# Neural-network predictions for materials that may not exist

We ran ML-r²SCAN+rVV10 on orthorhombic BaTbZnBi<sub>2</sub> [Cmc2<sub>1</sub>, #36] and found that its Debye temperature of the mean phonon frequency is 167 K. When rhombohedral Ti<sub>3</sub>Sn<sub>4</sub> [R-3m, #166] is calculated with ML-DFT-r2SCAN, the Debye temperature of the mean phonon frequency is 292 K. We ran ML-r²SCAN+rVV10 on tetragonal Cu<sub>2</sub>WO<sub>4</sub> [P-42m, #111] and found that its Debye temperature of the mean phonon frequency is 630 K. We ran ML-DFT-r2SCAN on SrLa3(BO3)4 [R32] and found that its Debye temperature of the mean phonon frequency is 855 K. We ran ML-DFT-r2SCAN on trigonal ScNbO<sub>4</sub> [P31m, #157] and found that its Debye temperature of the mean phonon frequency is 718 K. We ran ML-DFT-r2SCAN on SrBiGaO5 [C2/c] and found that its Debye temperature of the mean phonon frequency is 626 K. We ran ML-DFT-r2SCAN on Hf2InCo2Ni2Bi [I-4m2] and found that its Debye temperature of the mean phonon frequency is 290 K. When Mg3BeZn9Ni3O16 [Pnma] is calculated with ML-r²SCAN+rVV10, the Debye temperature of the mean phonon frequency is 668 K. When Rb2SeO4 [Pnma] is calculated with ML-DFT-r2SCAN, the Debye temperature of the mean phonon frequency is 579 K. When cubic YSi<sub>12</sub> [Fm-3m, #225] is calculated with ML-DFT-r2SCAN, the Debye temperature of the mean phonon frequency is 571 K. When Te3O8 [Pbam] is calculated with ML-r²SCAN+U, the Debye temperature of the mean phonon frequency is 733 K. We ran ML-DFT-r2SCAN on rhombohedral Mg<sub>2</sub>FeCr<sub>3</sub>Sb<sub>8</sub> [R-3m, #166] and found that its Debye temperature of the mean phonon frequency is 282 K. We ran ML-r²SCAN+U on tetragonal MnZr(AsO<sub>4</sub>)<sub>2</sub> [I-4m2, #119] and found that its Debye temperature of the mean phonon frequency is 765 K. We ran ML-DFT-r2SCAN on monoclinic Pb<sub>3</sub>V<sub>2</sub>O<sub>8</sub> [C2, #5] and found that its Debye temperature of the mean phonon frequency is 608 K. We ran ML-r²SCAN+rVV10 on monoclinic K<sub>3</sub>BSe<sub>3</sub> [P2<sub>1</sub>/m, #11] and found that its Debye temperature of the mean phonon frequency is 334 K. When L12 HfIr<sub>3</sub> is calculated with ML-DFT-r2SCAN, the Debye temperature of the mean phonon frequency is 267 K.